Surrogate-model predictions

crystal	functional	remark	work of separation [J/m²]
trigonal SrMg₂Sb₂(0001) on top of tetragonal CuAlS₂(101)	estimated r2SCAN+rVV10	-	0.65
tetragonal TiAl(001) on top of orthorhombic Si₂N₂O(100)	estimated r2SCAN+rVV10	this method failed a lab check: work of separation	3.84